Machine-learning estimates, not calculations

## polar orthorhombic hafnium dioxide, migration of the gold interstitial, 1+ charge state
ML-DFT-r2SCAN results
migration barrier: 1.22 eV

## bixbyite yttrium(III) oxide, migration of the boron interstitial, 3+ charge state
ML-estimated DFT-r2SCAN results
migration barrier: 2.06 eV

## SiC (P63mc), Ni migration by the vacancy mechanism, 4H, on Si's site, paired with a vacancy of Si, charge +2
ML-DFT-r2SCAN results
migration barrier: 4.97 eV

## HfSiO4 (I41/amd), B migration by the interstitial mechanism, zircon-type, charge +1
ML-estimated DFT-r2SCAN results
migration barrier: 1.18 eV

## rhombohedral lithium tantalate, migration of the rhenium interstitial, neutral charge state
estimated DFT-r2SCAN results
migration barrier: 1.61 eV

## zinc-blende boron arsenide, migration of the ruthenium interstitial, 2+ charge state
ML-predicted DFT-r2SCAN results
migration barrier: 2.5 eV

## rhombohedral yttrium oxyfluoride, yttrium-vacancy-assisted migration of yttrium-site phosphorus, 1- charge state
estimated DFT-r2SCAN results
migration barrier: 3.2 eV

## tetragonal zirconium oxide, migration of the tungsten interstitial, 3+ charge state
ML-predicted DFT-HSE06 results
migration barrier: 2.56 eV

## zinc-blende ZnTe, migration of the arsenic interstitial, neutral charge state
ML-predicted DFT-r2SCAN results
migration barrier: 0.34 eV

## tetragonal stannous oxide, migration of the indium interstitial, 3+ charge state
ML-estimated DFT-r2SCAN results
migration barrier: 0.77 eV

## fluorite-type calcium fluoride, migration of the gallium interstitial, 3+ charge state
ML-estimated DFT-HSE06 results
migration barrier: 1.86 eV

## ordered zinc-blende Si0.5Ge0.5, migration of the sulfur interstitial, 2+ charge state
surrogate DFT-r2SCAN results
migration barrier: 1.32 eV

## zinc-blende ZnS, zinc-vacancy-assisted migration of zinc-site lithium, 3- charge state
surrogate DFT-r2SCAN results
migration barrier: 1.17 eV

## cuprite dicopper oxide, migration of the iron interstitial, 2+ charge state
estimated DFT-r2SCAN results
migration barrier: 0.38 eV

## anatase titania, titanium-vacancy-assisted migration of titanium-site barium, 6- charge state
estimated DFT-r2SCAN results
migration barrier: 2.26 eV

## bulk 2H-tungsten diselenide, migration of the copper interstitial, 1+ charge state
estimated DFT-HSE06 results
migration barrier: 0.45 eV

## ordered crystalline IGZO, migration of the scandium interstitial, 1+ charge state
surrogate DFT-HSE06 results
migration barrier: 1.03 eV

## SnO2 (P42/mnm), Sb migration by the vacancy mechanism, rutile, on Sn's site, paired with a vacancy of Sn, charge -3
ML-DFT-HSE06 results
migration barrier: 3.04 eV

## bixbyite indium sesquioxide, indium-vacancy-assisted migration of indium-site iron, 2+ charge state
surrogate DFT-r2SCAN results
migration barrier: 2.69 eV

## Al2O3 (R-3c), Cd migration by the vacancy mechanism, corundum, on Al's site, paired with a vacancy of Al, charge -4
estimated DFT-r2SCAN results
migration barrier: 2.45 eV

## fcc nickel, nickel-vacancy-assisted migration of nickel-site fluorine
ML-predicted DFT-r2SCAN results
migration barrier: 0.92 eV

## rock-salt magnesia, magnesium-vacancy-assisted migration of magnesium-site niobium, 1- charge state
estimated DFT-r2SCAN results
migration barrier: 3.18 eV